# Estimates from a network trained on simulations for known or invented materials (not calculations)

Lu2Si2O7 (Fd-3m), at 300 K / ML-r2SCAN / volumetric heat capacity at constant volume 2.89 MJ/(m³ K)
BaSrB4C4 (Pmc21), at 300 K / ML-r2SCAN / volumetric heat capacity at constant volume 1.81 MJ/(m³ K)
TbGa3(BO3)4 (R32), at 300 K / ML-r2SCAN / volumetric heat capacity at constant volume 2.69 MJ/(m³ K)
magnesium lead calcium oxide Mg6PbCaO8 (P4/mmm, no. 123), calculated at 300 K / ML-r²SCAN+U / volumetric heat capacity at constant volume 2.97 MJ/(m³ K)
ZnAlPS (Cc, no. 9), calculated at 300 K / ML-r2SCAN / volumetric heat capacity at constant volume 1.76 MJ/(m³ K)
Cr2Ti3GeO11 (P-1, no. 2), calculated at 300 K / ML-r²SCAN+U / volumetric heat capacity at constant volume 2.93 MJ/(m³ K)
calcium actinium rhenium oxide CaAcReO6 (P312, no. 149), calculated at 300 K / ML-r2SCAN / volumetric heat capacity at constant volume 2.17 MJ/(m³ K)
rubidium lithium aluminum fluoride Rb2LiAl3F12 (R-3m, no. 166), calculated at 300 K / ML-r2SCAN / volumetric heat capacity at constant volume 2.53 MJ/(m³ K)
MgRh2Se4 (I4/m), at 300 K / ML-r2SCAN / volumetric heat capacity at constant volume 1.79 MJ/(m³ K)
ScInGa2As4O16 (I-4m2, no. 119), calculated at 300 K / ML-r2SCAN / volumetric heat capacity at constant volume 2.61 MJ/(m³ K)
K2SrNpSe4 (P2/m), at 300 K / ML-r2SCAN / volumetric heat capacity at constant volume 1.30 MJ/(m³ K)
SrOS (Cmce, no. 64), calculated at 300 K / ML-r2SCAN / volumetric heat capacity at constant volume 1.80 MJ/(m³ K)
NaLaMgWO6 (Cm), at 300 K / ML-r2SCAN / volumetric heat capacity at constant volume 2.69 MJ/(m³ K)
ordered Cd0.5Mg0.5SnAs2 (I-4, no. 82), calculated at 300 K / ML-r²SCAN+rVV10 / volumetric heat capacity at constant volume 1.41 MJ/(m³ K)
BaAgAuCaSe4 (C2), at 300 K / ML-r²SCAN+rVV10 / volumetric heat capacity at constant volume 1.51 MJ/(m³ K)
cadmium beryllium selenide CdBeSe2 (Pna2_1, no. 33), calculated at 300 K / ML-r2SCAN / volumetric heat capacity at constant volume 1.65 MJ/(m³ K)